These calculated values have been blurred a little, so none is exact.

According to approximate DFT-r2SCAN, the [0 0 1] migration barrier for vacancy-mediated tantalum diffusion on the zirconium sublattice in monoclinic zirconia (charge state -3) equals 3.25 eV.
In this work, the energy change on segregation from the bulk for silicon contacted by amorphous Hf0.50Si0.50 (sample 1) with B in place of Si at site 2 of plane 3 (4 neighboring Si atoms) at the approximate r2SCAN (Ansatz, on VASP's structure, k points: 4, spin orbit: False) level is -0.51 eV.
For reference, the approximate DFT-HSE06 Eb (neutral pair from neutral constituents, energy released on pairing) for the boron–boron complex (BMg–BMg) in cubic magnesium oxide (No. 225) is about 4.51 eV.
In this work, the φBp for a film of MoNi3 on AlGaAs2(110) (remark: this method failed its lab check) at the approximate r2SCAN with HSE06 band edges level is 1.19 eV.
With approximate DFT-HSE06, the three-dimensional migration energy for Cu migration by the interstitial mechanism in BN (F-43m, zinc-blende, charge +1) is 0.33 eV.
The E(1-/0) - E_VBM obtained with approximate DFT-r2SCAN for the indium–oxygen complex (In_Si–O_i) in diamond cubic silicon is 0.17 eV.
Evaluating the work of separation with slabs frozen at the interface geometry for the Al2O3–crystalline Ru3Pt interface, with 4.5 O/nm² at the interface (remark: a learned potential made the glass) with approximate DFT-r2SCAN gives 2.1 J/m^2.
We report the approximate DFT-HSE06 three-dimensional migration energy for bromine hopping between interstitial positions in zincblende boron nitride (charge state +1) as about 5.64 eV.
The approximate DFT-HSE06 result for the Eb (neutral pair from neutral constituents, energy released on pairing) of the oxygen–silicon complex (ON–SiB) in h-boron nitride (No. 194) is 2.92 eV.
